Values estimated by a neural network for known or invented materials (not calculations).

crystal; symmetry; system; method; remark; result
ordered Ba0.25Sr0.5Ca0.25GeP; P4mm, No. 99; -; ML-r2SCAN+rVV10; -; bulk modulus B0 49 GPa
Pnma SrNbO3(010) on Pbca ZnAs(001); -; -; ML-r2SCAN+rVV10 with HSE06 band edges; this method failed a lab check; ΦBn 0.3 eV
CoB(210)/La2SiO5(10-1); -; -; ML-r2SCAN+rVV10 with HSE06 band edges; this method failed a lab check; ΦBn 3.0 eV
Y2Si2O7; P21/c; N on O's site, in the growth that favours it most; ML-r2SCAN with HSE06 band edges; further charges may be stable; energy of defect formation with the Fermi level at the gap centre 1.6 eV
Ac2NSBr; C2/m; -; ML-DFT-r2SCAN; -; static relative permittivity 15
Rh(001) on MgO(001) (rock salt structure); -; -; ML-r2SCAN+rVV10; this method failed a lab check; interfacial work of separation 1.1 J/m²
HfMgBi2O6; R3, No. 146; at 300 K; ML-DFT-r2SCAN; -; κL (isotopically pure) 2.5 W/m·K
Fe2TaB; Cmcm, No. 63; -; ML-DFT-r2SCAN; -; ħω_p 2.3 eV
NiAl(110)/Cu2CdSiTe4(001); -; -; ML-r2SCAN+rVV10 with HSE06 band edges; this method failed a lab check; ΦBn 0.6 eV
Sn4Ni6La; P-6m2, No. 187; -; ML-DFT-PBEsol; -; bulk modulus B0 134 GPa
(120)-oriented Hg3ThRb12Te2S9 surface; Pmn21, No. 31; -; ML-DFT-r2SCAN; -; valence band maximum below the vacuum level 3.2 eV
Bi4Zn2Ca3; C2/m, No. 12; -; ML-r2SCAN+rVV10; -; predicted band gap 0.0 eV
RuAl(110)/X2 oxyorthosilicate-structured Y2SiO5(001) stack; -; -; ML-r2SCAN+rVV10 with HSE06 band edges; -; ΦBn 3.2 eV
LiAlSi(110)/SrCeN2(10-14); -; -; ML-r2SCAN+rVV10; this method failed a lab check; interfacial work of separation 1.4 J/m²
junction between InGaAs (In fraction 0.5) and Al0.5625Ga0.4375As0.75P0.25, (001) orientation, at the in-plane lattice constant of InP; -; -; ML-HSE06 + SOC; this method failed a lab check; VBO (In0.5Ga0.5As relative to Al0.5625Ga0.4375As0.75P0.25) 0.2 eV
(001)-oriented TaHfN2 surface; P4/mmm, No. 123; -; ML-DFT-r2SCAN; -; surface energy per unit area 1.5 J/m²
GaInO3; P63/mmc, No. 194; N_O defect; ML-r2SCAN with HSE06 band edges; further charges may be stable; acceptor level (0/-1) above Ev 2.3 eV
AlTaO4 (aluminium tantalate); P2/c, No. 13; V_O migration, ion charge: -2, path: the easiest; ML-HSE06 on a learned potential's paths; -; E_mig 1.4 eV
(10-17)-oriented ZnLuCs3O4 surface; R-3, No. 148; -; ML-RPBE; -; ΔE_O (RPBE) 1.6 eV
Ca3NF3; Pm-3m, No. 221; at 300 K; ML-DFT-r2SCAN; -; κL (isotopically pure) 10 W/m·K
melt-quenched amorphous As22Se21Te57; -; -; an ML model of a learned potential; -; mass density (ρ) 5.3 g/cm^3
Bi3MnTiAs3O12; C2/m, No. 12; Sn_Bi defect, in the growth that favours it most; ML-r2SCAN+rVV10 with HSE06 band edges; further charges may be stable; energy of defect formation with the Fermi level at the gap centre 0.9 eV
a-P37Ta63; -; -; ML-DFT-r2SCAN; a learned potential made the glass; E_form -0.5 eV/atom
CeAgO2; P63/mmc, No. 194; -; ML-DFT-r2SCAN; -; mean linear CTE at 300 K 5 ×10⁻⁶ K⁻¹
BiBaSbO6; P-31c, No. 163; C_Bi defect; ML-DFT-HSE06; further charges may be stable; acceptor level (0/-1) above Ev 1.8 eV
a-B7Co85Zr8; -; -; ML-DFT-r2SCAN; "a learned potential made the glass; the modulus is about 15% above a fully relaxed glass's"; Young's modulus E 150 GPa
amorphous Sb33Ag12Se32Ba23; -; -; ML-DFT-r2SCAN; a learned potential made the glass; ε(0) 26
Ta(110)/NbGa3(001); -; -; ML-r2SCAN+rVV10; this method failed a lab check; interfacial work of separation 4.4 J/m²
V6O; C2/m; (001) surface; ML-DFT-r2SCAN; -; surface energy per unit area 2.5 J/m²
melt-quenched amorphous As9Ga17Ge18Se17Te39; -; -; ML-DFT-HSE06; a learned potential made the glass; predicted band gap excluding tail states 1.6 eV
junction between BaHf0.5Ge0.5O3 and LaSc0.5Lu0.5O3, (001) orientation, at the in-plane lattice constant of SrTiO3; -; -; an ML model of a dielectric-dependent hybrid + SOC; this method failed a lab check; VBO (BaHf0.5Ge0.5O3 relative to LaSc0.5Lu0.5O3) -0.8 eV
amorphous Ge18As12S50Te20; -; -; ML-DFT-HSE06; a learned potential made the glass; predicted band gap excluding tail states 2.2 eV